Li₃SiTe₃ (space group P3̄1m, trigonal) by ML-DFT (r2SCAN) → electronic permittivity by r2SCAN 5.74
ScB₁₂ contact to AlAs (110) by ML-r²SCAN with HSE06 band edges (remark: this method failed a lab check) → electron barrier 0.60 eV
ZrIr₂ contact to Ga₂AsP (001) by ML-DFT (r2SCAN) → interface energy 0.67 J/m²
Cs₂TlCd₂Cl₇ (space group I4/mmm, tetragonal) by ML-r²SCAN+rVV10 → hole mass 1.76 m_e